Estimates, from a fitted model

Columns: ML-estimated Debye temperature [K]; ML-estimated thermal conductivity λ [W/(m K)]
Sr3Ir2S1.75O5.25: 310 2.75
La3Nd29B10Si4: 204 2.85
Sr2SnSe4: 196 0.94
W3Rh0.05Au0.95: 282 18.7
CaBiPt: 190 13.6
Nb0.91W0.09: 267 38.0
CdB4Os3 (Cmcm): 406 23.8
Sr2CuS3: 300 1.59
Cs3H5Pt: 148 1.35
SiH3N (Pm-3m): 312 6.2
MoSi1.5503Ga0.5168: 619 20.4
CaZn3Ru4O12: 503 3.08
LaNi2Bi2Se2O4 (I4/mmm): 249 1.62
LaGdRh7: 253 14.9
EuCrFeAs2: 246 2.95
MgCs0.95Rb0.05O2: 292 1.88
GdPt1.46Zn0.54: 225 14.6
Sm3Ag3As4: 262 1.89
Sm6Ge8Bi4O31: 368 1.50
C3Cr1.92Mo0.08Er2: 418 6.5
Al0.0778In0.8952Te: 163 0.77
Ta0.91Zr0.09: 251 30.3
LiNiAs: 307 12.1
SmFe6Ge6: 442 2.53
B6PH10NS15: 262 1.95
WAs (Pnma): 369 10.0
NdNi7As2P4: 385 13.1
CaTaTi: 230 18.1
NaIn2Hg2: 137 25.9
Ga8NbY2: 339 23.7
YNiGe2: 340 18.8
BaMgCoAs2: 275 2.42